About these data: all values are estimated by a machine-learned model of the named method and are neither calculated nor measured. Some random noise has been added.

In the case of the F interstitial and Re on the Ga sublattice on neighbouring sites in zinc-blende GaSb, the neutral binding energy (referenced to the two isolated neutral defects, positive if pairing is favoured) from ML-HSE06 is 1.3 eV.
ML-HSE06 | one C atom in place of a host Si atom directly beside the Be-on-Ge substitution in SiGe, ordered as zinc blende (the real alloy is random) (remark: all defects neutral) | defect-defect binding energy | 0.37 eV
Here the interfacial dopant segregation energy for Zn at an interstitial site placed at the Ni3Si-on-Ge(001) interface (remark: an idealized interface) is given by ML-r2SCAN as about -2.0 eV.
With the ML-r2SCAN functional, the dopant segregation energy for a single N interstitial at the Si(111) face beneath a layer of W (remark: an idealized interface) works out to about -1.71 eV.
For the interface between Cu(111) and Hf-ended HfB2(0001) (aluminium diboride structure) containing 10.5 Ti atoms per square nanometre (remark: not checked against measurements), ML-r2SCAN gives the work of separation as 3.7 J/m².
The predicted interfacial segregation energy (energy at the preferred interface site, taking the semiconductor interior as zero) for an interface between Ti2N and Ge(001) containing Si on a host lattice site (remark: an idealized interface), using ML-r2SCAN, is -0.1 eV.
For a system consisting of the nearest-neighbour configuration of the N interstitial and one Na atom in an interstitial position in La2O3 (P-3m1), the ML-HSE06 pair dissociation energy (energy needed to split the neutral pair into isolated neutral defects) is 4.0 eV.
With exchange and correlation described by ML-HSE06, the complex binding energy (sum of the two neutral formation energies minus that of the neutral pair) for one Bi atom in place of a host O atom and the O interstitial side by side in In2O3 (Ia-3) is 2.9 eV.
This section concerns H at an interstitial site adjacent to Br on the O sublattice in cuprite Cu2O, whose binding energy (drop in energy from two distant neutral defects to one neutral pair) in ML-HSE06 is about 1.2 eV.
Applied to the nearest-neighbour configuration of a single S interstitial and Te at a site normally held by O in hafnon, HfSiO4, ML-HSE06 gives the neutral binding energy (referenced to the two isolated neutral defects, positive if pairing is favoured) as about 1.1 eV.
The predicted relaxed film-substrate work of separation for the Bi(0001)/wurtzite-type ZnO(10-10) stack with 4.5 Cl atoms per square nanometre between the layers (remark: this method failed a lab check: a work of adhesion's change between two substrates), using ML-r2SCAN+rVV10, is 0.8 J/m².
Evaluating the neutral-state binding energy for a complex of substitutional Se on the N site and one S atom in an interstitial position at nearest-neighbour separation in wurtzite AlN with ML-HSE06 gives 2.9 eV.
If ML-HSE06 is used for a single TeBeV defect in Ge (Fd-3m) (remark: all defects neutral), the resulting total binding energy is 3.11 eV.
[ML-r2SCAN+rVV10] The interfacial work of separation for the interface between CuZn(110) and Zr-ended 211 MAX-type Zr2SnC(0001) containing 8.2 atoms of N per square nanometre (remark: this method has passed no lab check, and failed one on pairs that react) is 2.1 J/m2.
Result for a defect pair in zinc-blende BAs with a single W interstitial next to one O atom in an interstitial position, ML-HSE06 level, neutral-state binding energy: about 1.0 eV.
